Machine-learning estimates, not calculations

polar orthorhombic HfO2 [Pca21], complex of Al in place of one Hf atom and Si on the O site
functional: estimated HSE06
binding energy (positive if they attract) (Al_Hf(-1) + Si_O(-1) → Al_Hf–Si_O(-2)): 0.77 eV

4H-SiC, nearest-neighbour configuration of substitutional Cl on the C site and substitutional O on the C site
functional: ML-predicted HSE06
binding energy (positive if they attract) (Cl_C(+1) + O_C(+1) → Cl_C–O_C(+2)): 1.03 eV